Properties predicted by machine learning for materials that may not exist

At the ML-DFT-r2SCAN level, HfMnNiAl5 (I4mm, #107) shows a DOS spin polarization at E_F of -25 %.